Estimates from a network trained on simulations for real and hypothetical materials (not calculations)

| Crystal | Method | Mass per unit volume [g/cm3] |
|---|---|---|
| Ta0.68Si0.32O1.7N0.43 glass | an ML model of a learned potential | 5.71 |
| GeO2–SrO glass (83 mol% GeO2, 17 mol% SrO) | an ML model of a learned potential | 3.62 |
| SiO2–Ga2O3 glass (92.5 mol% SiO2, 7.5 mol% Ga2O3) | an ML model of a learned potential | 2.36 |
| SrO–SiO2–Al2O3–Y2O3 glass (54.5 mol% SrO, 31.8 mol% SiO2, 10.2 mol% Al2O3, 3.4 mol% Y2O3) | an ML model of a learned potential | 3.75 |
| amorphous Al51Si40Y9 oxynitride with 32% N | an ML model of a learned potential | 3.10 |
| SiO2–TiO2 glass (96 mol% SiO2, 4 mol% TiO2) | an ML model of a learned potential | 2.17 |
| Si0.65Ta0.35O1.16N0.68 glass | an ML model of a learned potential | 4.58 |
| amorphous As78Al22 oxynitride with 38% N | an ML model of a learned potential | 3.93 |